{"compound": "LiCaBO3", "space_group": "P-6", "method": "ML-r2SCAN", "mean electron effective mass [electron masses]": 0.61}
{"compound": "Ti4Mg3", "space_group": "I4/mmm", "system": "(105) surface", "method": "ML-r2SCAN", "work function [eV]": 3.92}
{"compound": "CaY2SnN", "space_group": "P4/mmm, no. 123", "system": "(113) surface plane", "method": "ML-r2SCAN", "work function [eV]": 2.81}
{"compound": "Cd0.75Mg0.25S0.4375Se0.5625/In0.9375Al0.0625As0.5625Sb0.4375 heterojunction, strained to InP (001)", "method": "ML-HSE06 + SOC", "remark": "this method failed a lab check", "electron barrier from the first layer into the second [eV]": -0.08}
{"compound": "YRh2Al2B", "space_group": "P4/mmm, no. 123", "method": "ML-r2SCAN", "mean linear thermal expansion at 300 K [ppm/K]": 8.7}
{"compound": "Al0.9375In0.0625As/Ge0.0625Si0.9375 heterojunction, strained to Si0.5625Ge0.4375 (001)", "method": "ML-HSE06 + SOC", "remark": "this method failed a lab check", "electron barrier from the first layer into the second [eV]": -0.40}
{"compound": "SnGeN2", "space_group": "Pna21", "system": "Ga on Sn's site", "method": "ML-r2SCAN with HSE06 band edges", "remark": "further charges may be stable", "transition level above valence band (0/-1) [eV]": 0.86}
{"compound": "NaMn(SeO4)2", "space_group": "I-4, no. 82", "system": "substitutional copper impurity at the manganese site", "method": "an ML model of the study of a defect (r2SCAN+rVV10, against HSE06's band edges, with one trapped carrier's self-interaction removed)", "remark": "further charges may be stable", "defect's formation energy in mid-gap, under the growth that favours it [eV]": 0.99}
{"compound": "amorphous Mo0.58W0.11B0.31", "method": "ML-r2SCAN", "remark": "a learned potential made the glass", "formation energy [eV/atom]": 0.01}
{"compound": "YTaPd2", "space_group": "P4/mmm, no. 123", "method": "ML-r2SCAN", "formation energy [eV per atom]": -0.48}
{"compound": "CaRu", "space_group": "Pmma", "system": "Ca migration by the vacancy mechanism, path: the easiest", "method": "ML-r2SCAN on a learned potential's paths", "migration barrier [eV]": 0.47}
{"compound": "AlTa2V2Se8", "space_group": "Imm2, no. 44", "method": "ML-r2SCAN", "predicted band gap [eV]": 0.17}